{"formula": "Sr3Ni4Sb4", "sg": "I-43m", "xc": "ML-r²SCAN+rVV10", "compression modulus [GPa]": 77}
{"formula": "Fe₃Co₇", "sg": "C2/m", "case": "(010) face", "xc": "ML-r²SCAN+rVV10", "vacuum work function [eV]": 4.93}
{"formula": "MgScFe₂", "sg": "P4/mmm", "xc": "ML-r²SCAN", "plasma energy [eV]": 4.40}
{"formula": "In0.3125Al0.6875As0.3125P0.6875/Al0.25Ga0.75As0.8125Sb0.1875 on GaAs0.8125Sb0.1875(001)", "xc": "ML-HSE06 with spin–orbit coupling", "remark": "this method failed a lab check", "conduction band lineup (Al₀.₂₅Ga₀.₇₅As₀.₈₁₂₅Sb₀.₁₈₇₅ measured from In₀.₃₁₂₅Al₀.₆₈₇₅As₀.₃₁₂₅P₀.₆₈₇₅) [eV]": 0.06}
{"formula": "Tl₂Zr₃OF₁₂", "sg": "R3̄m", "case": "at T = 300 K", "xc": "ML-r²SCAN", "lattice thermal conductivity without isotope scattering [W/m-K]": 0.99}
{"formula": "Hg₀.₃₁₂₅Cd₀.₆₈₇₅Te/Hg₀.₃₇₅Cd₀.₆₂₅S₀.₂₅Te₀.₇₅ heterostructure, (110) orientation, at the in-plane lattice constant of CdTe", "xc": "ML-HSE06 with spin–orbit coupling", "remark": "this method failed a lab check", "conduction band lineup (Hg₀.₃₇₅Cd₀.₆₂₅S₀.₂₅Te₀.₇₅ measured from Hg₀.₃₁₂₅Cd₀.₆₈₇₅Te) [eV]": -0.37}
{"formula": "Mo", "sg": "Im-3m", "case": "dilute Nb solute", "xc": "ML-r²SCAN", "enthalpy of solution from the pure element [eV]": -0.48}
{"formula": "La₂Pt₃Si₅", "sg": "Ibam", "xc": "ML-r²SCAN", "shear modulus of elasticity [GPa]": 71}